Surrogate-model predictions

SiC, C-site N with an adjacent C vacancy [0], 4H
functional: ML-predicted r2SCAN
migration barrier: 4.05 eV

ZnO, +3 state of interstitial Br atoms, wurtzite
functional: ML-r2SCAN
diffusion barrier: 0.99 eV

GaAs, interstitially diffusing P, q = +3, zinc-blende
functional: estimated r2SCAN
migration enthalpy: 1.22 eV

TiO2, interstitial Au atoms, q = +2, anatase
functional: ML-predicted HSE06
rate-limiting migration barrier: 1.43 eV